{"compound": "Mn4V8Ga8FeNi", "space_group": "P3m1", "method": "ML-DFT-r2SCAN", "maximum Drude plasma frequency [eV]": 2.37}
{"compound": "Ta3AgC (tantalum silver carbide)", "space_group": "Cmcm", "method": "ML-DFT-r2SCAN", "maximum Drude plasma frequency [eV]": 4.02}
{"compound": "intermetallic Pt9InAl2", "space_group": "P4/mmm", "method": "ML-DFT-r2SCAN", "maximum Drude plasma frequency [eV]": 4.56}
{"compound": "Y3BeP (yttrium beryllium phosphide)", "space_group": "P21/m", "method": "ML-r2SCAN+rVV10", "maximum Drude plasma frequency [eV]": 2.28}
{"compound": "MgFe3Ru3P4 (magnesium iron ruthenium phosphide)", "space_group": "C2", "method": "ML-DFT-r2SCAN", "maximum Drude plasma frequency [eV]": 1.71}
{"compound": "Fe3NbC4", "space_group": "Immm", "method": "ML-DFT-r2SCAN", "maximum Drude plasma frequency [eV]": 3.01}
{"compound": "Ca6Ge5C2", "space_group": "Pmmn", "method": "ML-DFT-r2SCAN", "maximum Drude plasma frequency [eV]": 3.39}
{"compound": "intermetallic Cu3Ga4In7", "space_group": "C2/m", "method": "ML-DFT-r2SCAN", "maximum Drude plasma frequency [eV]": 6.78}